These calculated values have been blurred a little, so none is exact.

What does approximate r2SCAN with HSE06 band edges give for the hole barrier height of the interface between Mg$_3$La and Si(110) (remark: this method failed its lab check)? 0.59 eV.
Based on approximate HSE06 hybrid DFT, the conduction-band offset (In$_{0.5}$Ga$_{0.5}$P minus GaAs) for the junction between the In$_{0.5}$Ga$_{0.5}$P layer and the underlying (001)-oriented GaAs is estimated at 0.2 eV.
With exchange and correlation described by approximate HSE06 hybrid DFT, the association energy (neutral defects, positive = bound) for the $\mathrm{Cl_{Te}}$–$\mathrm{Cl_{Te}}$ pair in zinc-blende CdTe (remark: the host may rearrange around Cl_Te–Cl_Te(0)) is about -0.20 eV.
For the interface between Mo$_2$N and Ge(001) (remark: this method failed its lab check), the electron barrier height expected from approximate r2SCAN with HSE06 band edges is 0.16 eV.
Note on substitutional N on Ge or Si sites at the Si$_{0.5}$Ge$_{0.5}$/Si(110) interface (areal density 1.19 × 10¹⁴ cm⁻²) (remark: another sort of site lies lower; the alloy is an ordered stand-in): dopant segregation energy (interface minus Si bulk) with approximate HSE06 hybrid DFT is about -0.1 eV.
Turning to a Σ7(123) copper grain boundary with carbon segregated to both interstitial site 1 and interstitial site 2, the approximate r2SCAN meta-GGA segregation energy per point defect amounts to -0.4 eV.
For substitutional N on Ge or Si sites at the Si$_{0.75}$Ge$_{0.25}$/Si(110) interface (areal density 1.19 × 10¹⁴ cm⁻²) (remark: another sort of site lies lower; the alloy is an ordered stand-in), approximate r2SCAN meta-GGA gives the solute partitioning energy from silicon into Si$_{0.75}$Ge$_{0.25}$ as -0.05 eV.
In the case of the $\mathrm{V_{P}}$–$\mathrm{Se_{P}}$ pair in zinc-blende InP (remark: the host may rearrange around Se_P–v_P(0)), the metastable E$_{CBM}$ - E(0/+) from approximate HSE06 hybrid DFT is about 0.2 eV.
[approximate r2SCAN (Ansatz, on a learned potential's structure, mesh ang: 32)] The segregation energy per point defect for a Σ19(116) grain boundary in W with Cl for its roomy atom is about -3.3 eV.
For C on O's site next to W on Hf's site in HfZrO4 (Pc, an ordered alloy), the association energy (neutral defects, positive = bound) expected from approximate HSE06 hybrid DFT is 3.5 eV.
Note that the approximate r2SCAN+rVV10 with HSE06 band edges valence-band offset (antimonene minus BiOCl) for a bilayer with BiOCl on top of antimonene (remark: this method failed a lab check: barrier for holes) is about 3.32 eV.
The approximate r2SCAN+rVV10 with HSE06 band edges valence-band offset (BiOBr minus GaTe) for a bilayer with GaTe on top of BiOBr (remark: this method failed a lab check: barrier for holes) is -2.23 eV.
With exchange and correlation described by approximate r2SCAN meta-GGA, the E$_{seg}$ (relative to bulk AlAs) for Cd incorporated on Al or Ga sites at the AlAs/GaAs(001) heterojunction interface (areal density 0.78 × 10¹⁴ cm⁻²) is -0.08 eV.
Here the E$_{seg}$ (relative to bulk Si$_{0.5}$Ge$_{0.5}$) for substitutional Se on Ge or Si sites at the Si$_{0.5}$Ge$_{0.5}$/Si(111) interface (areal density 0.65 × 10¹⁴ cm⁻²) (remark: the alloy is an ordered stand-in) is given by approximate r2SCAN meta-GGA as about -0.1 eV.
Approximate r2SCAN+rVV10 puts the unrelaxed work of separation W$_{sep}$ for the As(0001)–ML MoS$_2$ interface at 0.09 J/m².
Approximate HSE06 hybrid DFT | the $\mathrm{Mg_{Si}}$–$\mathrm{Be_{Si}}$ pair in 4H-SiC (remark: Be_Si–Mg_Si(-4) may not be converged) | E$_{CBM}$ - E(4−/3−) | 0.0 eV
With the approximate r2SCAN meta-GGA functional, the dopant segregation energy (interface minus Si bulk) for Na in an interfacial interstitial site of the Ge-on-Si(001) heterostructure (areal density 0.84 × 10¹⁴ cm⁻²) works out to about -0.3 eV.
